Estimates, from a fitted model

compound | ML-estimated atomic volume [Å³]
V₂AlLiSe₇ = 23
Zn0.03AgFe1.97S3 = 21
PtP1.94As0.06S6 = 22
Mn3PbS3O12 = 13.0
Mo₁₅In₂S₁₉ = 18.9
PbCo₂HoO₅ (space group P4/mmm, #123) = 12.2
SnCdSr₃O₆ = 14.7
BaSiSe₂O = 26